Estimated by a model fitted to DFT

Fm-3m Cu(100) on I41/a SrMoO4(101)
functional: ML-r²SCAN+rVV10
remark: this method failed a lab check: work of separation
ideal work of separation (W_sep): 0.64 J/m^2

Im-3m V(110) on Pm-3n Nb3Te(110)
functional: ML-r²SCAN+rVV10
ideal work of separation (W_sep): 4.93 J/m^2

R-3c Ti2O3(11-20) on Cmcm ScGe(010)
functional: ML-r²SCAN+rVV10
ideal work of separation (W_sep): 1.47 J/m^2

orthorhombic TiGe2(010) on hexagonal Sc5Ge3(0001)
functional: ML-r²SCAN+rVV10
ideal work of separation (W_sep): 2.49 J/m^2

rhombohedral AlF3(01-12) on cubic Ge(111)
functional: ML-r²SCAN+rVV10
ideal work of separation (W_sep): 0.63 J/m^2

orthorhombic ZrSi2(010) on orthorhombic InBr(110)
functional: ML-r²SCAN+rVV10
remark: this method failed a lab check: work of separation
ideal work of separation (W_sep): 1.26 J/m^2

cubic TiRu(100) on tetragonal Pt2Si(101)
functional: ML-r²SCAN+rVV10
ideal work of separation (W_sep): 4.08 J/m^2

cubic HfIr3(111) on cubic LiBr(110)
functional: ML-r²SCAN+rVV10
remark: this method failed a lab check: work of separation
ideal work of separation (W_sep): 0.82 J/m^2

cubic Li(110) on W(110) (Im-3m)
functional: ML-r²SCAN+rVV10
ideal work of separation (W_sep): 2.38 J/m^2

hexagonal VB2(10-11) on orthorhombic BaCu2Se2(100)
functional: ML-r²SCAN+rVV10
remark: this method failed a lab check: work of separation
ideal work of separation (W_sep): 1.72 J/m^2

cubic Ni(100) on tetragonal Zr3GeO8(001)
functional: ML-r²SCAN+rVV10
remark: this method failed a lab check: work of separation
ideal work of separation (W_sep): 2.01 J/m^2

hexagonal Er(0001) on TiSi2(001) (Fddd)
functional: ML-r²SCAN+rVV10
ideal work of separation (W_sep): 3.1 J/m^2

tetragonal CuBSe2(110) on orthorhombic Ca2Si(001)
functional: ML-r²SCAN+rVV10
ideal work of separation (W_sep): 1.32 J/m^2

hexagonal NbGe2(10-10) on cubic BaSnO3(100)
functional: ML-r²SCAN+rVV10
remark: this method failed a lab check: work of separation
ideal work of separation (W_sep): 2.22 J/m^2

Im-3m W(110) on Pa-3 MgSe2(110)
functional: ML-r²SCAN+rVV10
remark: this method failed a lab check: work of separation
ideal work of separation (W_sep): 2.75 J/m^2

trigonal SrMg2N2(0001) on monoclinic AlNbO4(001)
functional: ML-r²SCAN+rVV10
ideal work of separation (W_sep): 1.08 J/m^2

cubic CoAl(110) on rhombohedral TlErS2(0001)
functional: ML-r²SCAN+rVV10
remark: this method failed a lab check: work of separation
ideal work of separation (W_sep): 0.66 J/m^2

orthorhombic RuSb2(010) on trigonal Mg3Sb2(01-11)
functional: ML-r²SCAN+rVV10
ideal work of separation (W_sep): 0.85 J/m^2

P63/mmc Zn(0001) on Cmm2 V2MoO8(010)
functional: ML-r²SCAN+rVV10
remark: this method failed a lab check: work of separation
ideal work of separation (W_sep): 0.89 J/m^2

cubic MgPd(110) on tetragonal Si3Ge(210) [diamond structure (310)]
functional: ML-r²SCAN+rVV10
remark: this method failed a lab check: work of separation
ideal work of separation (W_sep): 2.24 J/m^2

cubic La(111) on cubic BaF2(111)
functional: ML-r²SCAN+rVV10
remark: this method failed a lab check: work of separation
ideal work of separation (W_sep): 0.66 J/m^2

Mg(0001) in contact with rock salt-structured HfN(110)
functional: ML-r²SCAN+rVV10
remark: this method has passed no lab check, and failed one on pairs that react
separation work: 2.22 J/m^2

Pm-3m Cu3Au(100) on P4/nmm LaOCl(001)
functional: ML-r²SCAN+rVV10
remark: this method failed a lab check: work of separation
ideal work of separation (W_sep): 0.5 J/m^2

hexagonal MgMoN2(10-10) on rhombohedral InF3(01-12)
functional: ML-r²SCAN+rVV10
ideal work of separation (W_sep): 1.67 J/m^2

hexagonal MoTe2(0001) on rhombohedral KLaTe2(0001)
functional: ML-r²SCAN+rVV10
ideal work of separation (W_sep): 0.22 J/m^2

orthorhombic Nb5B6(010) on cubic AuZn(110)
functional: ML-r²SCAN+rVV10
ideal work of separation (W_sep): 3.42 J/m^2

orthorhombic Cu3Al(021) on orthorhombic Sr2PdO3(001)
functional: ML-r²SCAN+rVV10
remark: this method failed a lab check: work of separation
ideal work of separation (W_sep): 1.55 J/m^2

cubic LaPd3(110) on tetragonal SnO2(110)
functional: ML-r²SCAN+rVV10
remark: this method failed a lab check: work of separation
ideal work of separation (W_sep): 2.07 J/m^2

trigonal Ta2N(11-2-1) on orthorhombic WTe2(001)
functional: ML-r²SCAN+rVV10
ideal work of separation (W_sep): 1.22 J/m^2

cubic Rh(100) on cubic HoN(100)
functional: ML-r²SCAN+rVV10
remark: this method failed a lab check: work of separation
ideal work of separation (W_sep): 2.78 J/m^2

Mg(0001) in contact with rock salt-structured NaCl(110)
functional: ML-r²SCAN+rVV10
remark: this method failed a lab check: a work of adhesion's change between two substrates
separation work: 0.33 J/m^2

orthorhombic NbB(010) on rhombohedral BaSnF6(11-20)
functional: ML-r²SCAN+rVV10
remark: this method failed a lab check: work of separation
ideal work of separation (W_sep): 2.66 J/m^2